## CsYP2SeS6 (C2)
ML-r2SCAN+rVV10 shifted to the HSE06 gap results
lowest photon energy with direct absorption coefficient α_dir ≥ 1 μm⁻¹: 3.33 eV

## monoclinic CaPbNCl (Cm)
ML-DFT-r2SCAN results
density-of-states mass of conduction electrons: 1.07 m_e